rhombohedral Ca$_4$Zn$_3$Ge in R$\bar{3}$m | ML-r2SCAN | interband ε$_2$ averaged over 800–2500 nm: 20.3
MgNb24Al6Zn in P-62m | ML-r2SCAN | interband ε$_2$ averaged over 800–2500 nm: 55.0
monoclinic MgZrAg in C2/m | ML-r2SCAN | interband ε$_2$ averaged over 800–2500 nm: 38.0
EuGa2Ag6Ge2 in P-1 | ML-r2SCAN | interband ε$_2$ averaged over 800–2500 nm: 46.4